Machine-learning estimates, not calculations

crystal; method; remark; work of separation [J/m²]
Fd-3m LaRh2(111) on R-3m Sb2Te2Se(0001); surrogate r2SCAN+rVV10; this method failed a lab check: work of separation; 1.4
PbFCl-type LaSF(001)/trigonal Ce₂N₂Se(011̄1); surrogate r2SCAN+rVV10; -; 1
cubic ScPd₃(111)/cubic LaB₆(111); surrogate r2SCAN+rVV10; -; 3.3
AgMg(110) coating on YPO₄(100); surrogate r2SCAN+rVV10; this method failed a lab check: a work of adhesion's change between two substrates; 0.7
hexagonal SrIn₂P₂(0001)/orthorhombic inverse perovskite Sr₃SiO(100); surrogate r2SCAN+rVV10; -; 1.4
trigonal HfTe₂(0001)/trigonal Ag₂BaS₂(101̄1); surrogate r2SCAN+rVV10; this method failed a lab check: work of separation; 0.4
Fd-3m LaRh2(111) on Pa-3 SrN2O6(111); surrogate r2SCAN+rVV10; this method failed a lab check: work of separation; 1
tetragonal Fe₂B(001)/rhombohedral InF₃(101̄1); surrogate r2SCAN+rVV10; this method failed a lab check: work of separation; 1.5
Cr(110) coating on B-terminated HfB₂(0001); surrogate r2SCAN+rVV10; this method has passed no lab check, and failed one on pairs that react; 5.6
Be(0001) on MgGa2O4(001) (spinel structure); surrogate r2SCAN+rVV10; this method failed a lab check: a work of adhesion's change between two substrates; 0.6
rock-salt ThGe(100)/SnSe(010) (Cmcm); surrogate r2SCAN+rVV10; this method failed a lab check: work of separation; 1.2
tetragonal FePt(101)/tetragonal Zr₂Si(001); surrogate r2SCAN+rVV10; -; 4
P6/mmm YCo5(0001) on P-3m1 Ni2In3(01-11); surrogate r2SCAN+rVV10; -; 3
trigonal TiTe₂(0001)/tetragonal CuGaSe₂(101); surrogate r2SCAN+rVV10; this method failed a lab check: work of separation; 0.3
orthorhombic Ir₂Si(001)/cubic CaS(100); surrogate r2SCAN+rVV10; this method failed a lab check: work of separation; 1.4
Ni(111) coating on C-terminated W₂C(110); surrogate r2SCAN+rVV10; this method has passed no lab check, and failed one on pairs that react; 3.5
cubic ZrMo₂(111)/cubic Si(100); surrogate r2SCAN+rVV10; this method failed a lab check: work of separation; 4.4
tetragonal ThOS(001)/hexagonal MoSe₂(0001); surrogate r2SCAN+rVV10; -; 0.3
C49 HfGe₂(021)/TiO₂(101) (I4₁/amd); surrogate r2SCAN+rVV10; this method failed a lab check: work of separation; 0.6
Fd-3m Ge(111) on P63/mmc ScAl3C3(0001); surrogate r2SCAN+rVV10; -; 1.8
tetragonal TaRu(101)/body-centered cubic Nb(110); surrogate r2SCAN+rVV10; -; 4.7
half-Heusler NbFeSb(110)/rhombohedral ZnTiO₃(101̄4); surrogate r2SCAN+rVV10; -; 1.5
tetragonal NdOBr(001)/orthorhombic InS(100); surrogate r2SCAN+rVV10; -; 0.2
trigonal MgI₂(0001)/cubic CdSe(110); surrogate r2SCAN+rVV10; -; 0.2
tetragonal Cu₂S(100)/rhombohedral SrCN₂(011̄2); surrogate r2SCAN+rVV10; -; 0.6
tetragonal ZrSiSe(001)/rhombohedral perovskite PrAlO₃(011̄2); surrogate r2SCAN+rVV10; this method failed a lab check: work of separation; 0.7
orthorhombic CaZrO₃(010)/orthorhombic LaInO₃(100); surrogate r2SCAN+rVV10; -; 1.3
B2 LiTl(110)/cubic La(100); surrogate r2SCAN+rVV10; -; 1.5
tetragonal Sn(100)/tetragonal SnO₂(101); surrogate r2SCAN+rVV10; this method failed a lab check: work of separation; 1.3
Fm-3m NbC(100) on Pa-3 MgSe2(100); surrogate r2SCAN+rVV10; this method failed a lab check: work of separation; 0.8
orthorhombic La₃TaO₇(110)/monoclinic MgGeO₃(111̄); surrogate r2SCAN+rVV10; -; 2.1
oP₁₀-CrB₄(100)/tetragonal ZnSnP₂(100); surrogate r2SCAN+rVV10; this method failed a lab check: work of separation; 2.6